# ML estimates for possibly hypothetical materials

## Cs2ZnH4 (Pnma, orthorhombic), Zn self-interstitial (Zn_{i})
ML-DD-RSH-CAM results
remark: further charges may be stable
transition level below conduction band (0/-1): 1.34 eV

## HgGa4As4Se (R3m, rhombohedral), Li-on-Hg substitution (Li_{Hg})
ML-DFT-HSE06 results
remark: further charges may be stable
transition level below conduction band (0/-1): 0.97 eV